Surrogate-model predictions.

amorphous Mg0.41Y0.27Si0.22Sc0.1O1.405; ML-r2SCAN meta-GGA (remark: a learned potential made the glass); ΔEf -3.3 eV/atom
stack with a mixed oxide of scandium (50%) and vanadium (50%) between amorphous SiO2 and amorphous HfO2; ML-r2SCAN meta-GGA (remark: a learned potential made the glass; this method failed a lab check; the HfO2 is largely crystalline); shift in threshold voltage -0.16 V
triclinic B4O9Sm2 (space group P-1); ML-DD-r2SCANH with spin-orbit coupling (remark: 4f levels left out); predicted bandgap 8.9 eV
amorphous Si0.88Ba0.12OxNy (N/(N+O) = 0.37); ML-r2SCAN meta-GGA (remark: a learned potential made the glass); static dielectric constant 7.1
monoclinic LuTaO4 (lutetium tantalate) (space group C2/c), zirconium dopant on a lutetium site (Zr_Lu), growth conditions giving the lowest defect formation energy; ML-r2SCAN with HSE06 band edges (remark: further charges may be stable); defect formation enthalpy with the Fermi energy at midgap -1.2 eV
Na(110) on MgCO3(10−14) (calcite structure); ML-r2SCAN+rVV10 with HSE06 band edges; electron injection barrier 1.3 eV
CaGeN2 (space group Cmce), (010) surface; ML-r2SCAN meta-GGA; valence band maximum below the vacuum level 3.0 eV
cubic B2Hf3Se9Te4Y12 (space group F-43m); ML-r2SCAN meta-GGA; intraband plasma frequency 1.9 eV